Rough figures, taken from calculations and perturbed at random

AlN (aluminum nitride), Ru_i migration, 2+ charge state; approximate r²SCAN; migration barrier in the (0 0 1) plane: 2.89 eV
α-Al2O3 [R-3c], N on O's site next to Zr on Al's site; approximate HSE; transition level ε(+/0) measured from the VBM: 1.59 eV
Si (silicon), Pt_Si–Ga_Si center; approximate HSE; complex binding energy (energy cost of separating the pair) for neutral pair from neutral constituents: 0.57 eV
GaN (gallium nitride), Ga_i–Sc_Ga center; approximate HSE (remark: Sc_Ga–Ga_i(+3) has rearranged away from the named sites); complex binding energy (energy cost of separating the pair) for Sc_Ga[0] + Ga_i[3+] -> (Sc_Ga–Ga_i)[3+]: 1.7 eV
low quartz (silica), V_O–F_O center; approximate HSE (remark: the host may rearrange around F_O(0)); complex binding energy (energy cost of separating the pair) for F_O[0] + V_O[0] -> (F_O–V_O)[0]: 0.81 eV
monoclinic zirconia, Cl_O–C_O center; approximate HSE (remark: a level of C_O–Cl_O may be missing); complex binding energy (energy cost of separating the pair) for EF at the CBM: 0.32 eV
GaSb [F-43m], Zn migration by the interstitial mechanism, zinc-blende, charge 0; approximate HSE (remark: At the lowest form or the saddle a carrier is only weakly bound, and spreads over much of the supercell); Em (3D): 1.36 eV
hexagonal La2O3 [P-3m1], Al on La's site next to F on O's site; approximate HSE (remark: a level of Al_La–F_O(-1) may be missing; a level of F_O(0) may be missing); complex binding energy (energy cost of separating the pair) for Al_La[−] + F_O[0] -> (Al_La–F_O)[−]: 0.3 eV
β-Ga2O3 [C2/m], Ga vacancy; approximate HSE (remark: the host may rearrange around v_Ga(-2); v_Ga can rearrange into a lower defect); transition level ε(−/2−) measured from the VBM: 1.68 eV
monoclinic HfO2 [P21/c], Sc on Hf's site next to interstitial Li; approximate HSE (remark: some electrons of Sc_Hf–Li_i(-1) may be the host's own; some electrons of Li_i(-1) may be the host's own); complex binding energy (energy cost of separating the pair) for EF at the CBM: 0.21 eV
ZrSiO4 (zirconium silicate) [I41/amd, no. 141], V_Si–V_O center; approximate HSE (remark: v_O–v_Si(+2) can rearrange into a lower defect; the host may rearrange around v_O–v_Si(+2); v_O–v_Si can rearrange into a lower defect; v_Si(0) can rearrange into a lower defect; the host may rearrange around v_Si(0); v_Si can rearrange into a lower defect); complex binding energy (energy cost of separating the pair) for V_O[2+] + V_Si[0] -> (V_O–V_Si)[2+]: 3.13 eV
2H-molybdenum disulfide [P63/mmc, no. 194], V_S–W_Mo center; approximate HSE; transition level ε(0/−) measured down from the CBM: 0.6 eV
HfZrO4 (HZO) [Pc, no. 7], H_i–W_Hf center, an ordered alloy; approximate HSE; transition level ε(2+/+) measured from the VBM: 3.03 eV
rutile titanium dioxide [P42/mnm, no. 136], V_O–Ga_Ti center; approximate HSE (remark: sensitive to the host's soft mode); complex binding energy (energy cost of separating the pair) for Fermi level at the host's own trapped electron's level: 0.4 eV
GaAs (gallium arsenide), Te_As–O_As center; approximate HSE (remark: the host may rearrange around O_As–Te_As(0)); transition level ε(2+/0) measured from the VBM: 1.06 eV
InGaZnO4 [P2/m], Ga on Zn's site next to Si on Ga's site, an ordered alloy; approximate HSE; complex binding energy (energy cost of separating the pair) for neutral pair from neutral constituents: -0.43 eV